Estimated by a model fitted to DFT

When Ru(10-10) on a FeAs₂(010) substrate is calculated with ML-r2SCAN+rVV10 (remark: this method failed a lab check: work of separation), the work of separation is 3.22 J/m². When Ta₂Si(101) on a PrSF(001) substrate is calculated with ML-r2SCAN+rVV10 (remark: this method failed a lab check: work of separation), the work of separation is 1.66 J/m².